Estimated by a model fitted to DFT

According to ML-r2SCAN+rVV10, NiGe(101) (Pnma)/HfMo$_{2}$(110) (Fd$\bar{3}$m) has a work of separation of 4.12 J/m².
At the ML-r2SCAN+rVV10 level, SrGa$_{4}$(103) (I4/mmm)/MgPd(110) (Pm$\bar{3}$m) shows a work of separation of 1.86 J/m².
At the ML-r2SCAN+rVV10 level, HfSi(210) (Pnma)/Nb$_{3}$Ge(100) (Pm$\bar{3}$n) shows a work of separation of 3.88 J/m².
According to ML-r2SCAN+rVV10, the Hf-terminated SrHfO$_{3}$(010)–Pb(111) interface (remark: this method failed a lab check: a work of adhesion's change between two substrates) has a work of separation of 0.62 J/m².
At the ML-r2SCAN+rVV10 level, the HfSi$_{2}$(101)–Sc(0001) interface (remark: this method has passed no lab check, and failed one on pairs that react) shows a work of separation of 3.18 J/m².
At the ML-r2SCAN+rVV10 level, NbP(103) (I4$_{1}$md)/AuZn(110) (Pm$\bar{3}$m) shows a work of separation of 1.85 J/m².
At the ML-r2SCAN+rVV10 level, BaNb$_{2}$O$_{6}$(001) (C222$_{1}$)/LaN(100) (Fm$\bar{3}$m) shows a work of separation of 1.84 J/m².
At the ML-r2SCAN+rVV10 level, GaSb(110) (F$\bar{4}$3m)/Ba$_{2}$BiSbO$_{6}$(11$\bar{2}$0) (R$\bar{3}$) shows a work of separation of 0.91 J/m².